Estimates, from a fitted model

Each compound, then its ML-estimated atomic volume Ω [Å³]
NiZnSn [F-43m]: 16.8
Cs2LiNdF6: 17.8
C3H2Cl: 12.5
CsH4Na5.28C0.72NO3: 14.4
Al9SnBO16: 10.9
HfGe8Cl4O2: 24
NH7CdTe3O2Cl2: 16.0
CdH5Y5NCl2O: 15.4
LiTaN2: 10.3
Na3YF6: 13.8
B6PbNi2O12: 8.8
KEuH3: 18.0
ZnRu3Br7: 25
CeHSeO5: 13.3
FeGeH5Br2NO2: 14.3
Li5EuO5 [Cm]: 10.0
(NH4)2SeOF4: 9.3
SrCo2(NbO4)2: 12.0
LiAgS: 17.5
Gd2Se2O7: 14.1
Sm4.75La0.25Ru2: 27
KH5CrC3Cl2S: 14.8
ZrCuF6: 14.5
RbBi(HO)4: 12.8
CdSnAsP: 26
YEuCuS3: 22
Cs4STi8O20: 14.6
Ba2Cr2H2OF10 [Cmce]: 12.9
Zr4Mg5Al3: 21
Sm4TaTiCr3O15: 12.0
KO5PrRbTa: 16.9
Li8Nd6Zn5O18: 11.6